ML estimates for real and hypothetical materials:

Calculations on GaSb/In0.5Ga0.5As0.375Sb0.625 on AlAs0.5Sb0.5(001) with ML-HSE06 with spin–orbit coupling (remark: this method failed a lab check) yield a barrier height for electrons going from GaSb to In0.5Ga0.5As0.375Sb0.625 of -0.52 eV.
With ML-HSE06 with spin–orbit coupling, we obtain for the ZnCdS (25% Zn)/Si0.875Ge0.03125Sn0.09375 heterojunction, strained to Ge (110) (remark: this method failed a lab check) a barrier height for electrons going from Zn0.25Cd0.75S to Si0.875Ge0.03125Sn0.09375 of 0.20 eV.
Calculations on Si0.78125Ge0.21875/ZnSe on Ge(110) with ML-HSE06 with spin–orbit coupling (remark: this method failed a lab check) yield a barrier height for electrons going from Si0.78125Ge0.21875 to ZnSe of 0.25 eV.
Calculations on the aluminum antimonide/InGaAs (62.5% In) heterojunction, strained to InP (001) with ML-HSE06 with spin–orbit coupling (remark: this method failed a lab check) yield a barrier height for electrons going from AlSb to In0.625Ga0.375As of -0.94 eV.
Calculations on the In0.9375Ga0.0625As0.5P0.4375Sb0.0625/In0.25Al0.75As0.25Sb0.75 heterojunction, strained to AlSb (110) with ML-HSE06 with spin–orbit coupling (remark: this method failed a lab check) yield a barrier height for electrons going from In0.9375Ga0.0625As0.5P0.4375Sb0.0625 to In0.25Al0.75As0.25Sb0.75 of 1.31 eV.
With ML-HSE06 with spin–orbit coupling, we obtain for In0.3125Al0.6875As0.6875P0.3125/InP on InAs(110) (remark: this method failed a lab check) a barrier height for electrons going from In0.3125Al0.6875As0.6875P0.3125 to InP of -0.39 eV.
With ML-HSE06 with spin–orbit coupling, we obtain for the SiGe (59.375% Ge)/silicon heterojunction, strained to Si0.25Ge0.75 (001) (remark: this method failed a lab check) a barrier height for electrons going from Si0.40625Ge0.59375 to Si of -0.54 eV.
Calculations on the InAlP (31.25% In)/HgMgS (25% Hg) heterojunction, strained to GaAs (110) with ML-HSE06 with spin–orbit coupling (remark: this method failed a lab check) yield a barrier height for electrons going from In0.3125Al0.6875P to Hg0.25Mg0.75S of -0.40 eV.